* AlLiGe (space group F4̄3m), indium-for-germanium substitution: ML-HSE06 hybrid DFT (remark: further charges may be stable) acceptor ionization energy (-/0) 0.02 eV
* In₀.₆₈₇₅Ga₀.₃₁₂₅As/Hg₀.₁₈₇₅Cd₀.₈₁₂₅Se interface on a (001) GaSb substrate: ML-HSE06+SOC (remark: this method failed a lab check) VBM of the first layer relative to the second layer 0.69 eV
* amorphous hafnium lanthanum lutetium oxide (Hf₀.₆₇La₀.₁₈Lu₀.₁₅O₁.₈₃₅): ML-r²SCAN with HSE06's shift (remark: a learned potential made the glass; this method failed a lab check) estimated optical band gap (Tauc) 5.50 eV
* VAl₂CuN₄ (space group I4̄2m): ML-r2SCAN meta-GGA estimated band gap 0.90 eV
* Al₃AgTeSe₄ (space group C2): ML-HSE06 hybrid DFT estimated band gap 2.68 eV
* Pb₂Sr₄O₇(100) surface (space group P2₁/c), from the bulk band edges: ML-HSE06 hybrid DFT ionization potential (IP) 4.72 eV
* Y₃K₃O₂Se₄ (space group C2/m), neutral selenium vacancy, at the Se-rich extreme: ML-r2SCAN meta-GGA defect formation energy 4.99 eV
* Ga₄Mo (space group R3̄m): ML-r²SCAN+rVV10 elastic shear modulus 64 GPa
* Sb3Cu11 (space group Immm), (011) surface: ML-r2SCAN meta-GGA work function Φ 4.59 eV
* Ta₇Fe₂Si₂ (space group P2₁/c): ML-DFT (PBEsol) electron-phonon resistivity at 300 K 135 μΩ·cm
* Co14Pt (space group P42/mnm), (101) surface: ML-r2SCAN meta-GGA surface energy 2.34 J m-2
* HfGeO₄(112) (I4₁/a) on top of CuInS₂(101) (I4̄2d): ML-r²SCAN+rVV10 with HSE06 band edges VBM of the film relative to the substrate -2.97 eV
* YGe on top of AlAs(001): ML-r2SCAN meta-GGA interface energy per unit area -0.21 J m-2
* Cd₅Eu₉Ac₆O₅ (space group P1̄): ML-r²SCAN+rVV10 elastic shear modulus 22.5 GPa
* Sr₃SbN (space group P6₃/mmc), tungsten-for-antimony substitution: ML-r²SCAN+rVV10 with HSE06 band edges (remark: further charges may be stable) (0/+) CTL above the VBM 0.61 eV
* BaSe₃(100) (P4̄2₁m) with a V(100) (Im3̄m) overlayer: ML-r²SCAN+rVV10 with HSE06 band edges (remark: this method failed a lab check) n-type Schottky barrier height 0.96 eV